All values below are estimates from a machine-learned model of what the named method would give, not calculations or measurements. Some random noise has been added.

Based on ML-estimated HSE, the binding energy for neutral pair from neutral constituents (isolated defects minus complex) for Mg on Ge's site next to interstitial Na in zinc-blende SiGe (F-43m, an ordered alloy) is estimated at about 1.9 eV.
In the case of a vacant site bordered by one In and one Se in substitutional positions in diamond-cubic Ge (Fd-3m) (remark: all defects neutral), the total binding energy from ML-estimated HSE is 3.36 eV.
For the complex binding energy (neutral pair from neutral constituents, positive means attraction) of Cd on Si's site next to interstitial Pd in diamond cubic Si (Fd-3m), ML-estimated HSE yields about 1.8 eV.
When the Br$_{\mathrm{Si}}$-Ta$_{\mathrm{Ge}}$ associate in zinc-blende SiGe (long-range-ordered alloy) is treated with ML-estimated HSE, the binding energy (positive if they attract) (between neutral defects) is 1.3 eV.
Going by ML-estimated HSE, the binding energy (positive if they attract) (between neutral defects) for Cu<sub>Si</sub>–Fe<sub>i</sub> in zinc-blende SiGe (compositionally ordered alloy) should be 1.3 eV.
When a vacancy whose nearest neighbours include three P in elemental silicon (Si) after capturing one iron atom in an interstitial position (remark: all defects neutral) is treated with ML-estimated HSE, the interstitial-to-cluster binding energy is 3.3 eV.
